Estimated by a model fitted to DFT

Compound, Symmetry, Case, Functional, Result
monoclinic ZrO2, -, tungsten substituting for zirconium beside substitutional barium on the zirconium sublattice, surrogate HSE06, neutral binding energy 4.46 eV
theta-Al2O3, -, nearest-neighbor pair of a Cu_i interstitial and a Se_O substitution, ML-estimated HSE06, fixed-charge binding energy for Se_O(+1) + Cu_i(+2) → Se_O–Cu_i(+3) -0.31 eV
"Hf0.5Zr0.5O2 in hafnia's polar orthorhombic form, with Hf and Zr in alternate (001) planes", -, "extra, interstitial lithium atom beside a cobalt interstitial", surrogate HSE06, binding energy (positive if they attract) (Co_i(+2) + Li_i(+1) → Co_i–Li_i(+3)) -0.25 eV
monoclinic HfO2, P21/c, Sc_Hf-Cr_i complex, ML-HSE06, binding energy (positive if they attract) (between neutral defects) 3.75 eV
bulk 2H-WSe2, -, one C atom in place of a host W atom and one N atom in an interstitial position side by side, ML-HSE06, binding energy (positive if they attract) (Fermi level at mid-gap) 2.16 eV
wurtzite ZnO, -, Ga_Zn-Si_O pair, ML-predicted HSE06, complex binding energy with E_F at the valence band's top -1.53 eV
alpha-quartz SiO2, P3221, 1NN complex of the Al_Si substitutional defect with one H atom in an interstitial position, ML-predicted HSE06, binding energy (positive if they attract) (between neutral defects) 5.93 eV
zinc-blende GaAs, -, Ta on Ga's site next to a vacancy of Ga, ML-estimated HSE06, binding energy (positive if they attract) (Fermi level at the conduction band's bottom) 0.7 eV
wurtzite AlN, P63mc, "C on Al's site next to interstitial vanadium (V, which isn't a vacancy)", ML-predicted HSE, E_b (energy released on pairing) for neutral defects 4.39 eV
CuAu-type InGaAs2, -, "substitutional Al on the In site next to an extra H atom between lattice sites, an ordered alloy", ML-estimated HSE06, binding energy (Fermi level at the valence band's top) 0.07 eV
zinc-blende BAs, -, complex of barium on the boron site and carbon on the arsenic site, ML-estimated HSE06, binding energy (positive if they attract) (Ba_B(0) + C_As(-1) → Ba_B–C_As(-1)) 1.3 eV
wurtzite GaN, -, "Nb_Ga substitution paired with an extra, interstitial gallium atom", surrogate HSE06, binding energy for Nb_Ga(+2) + Ga_i(+3) → Nb_Ga–Ga_i(+5) -2 eV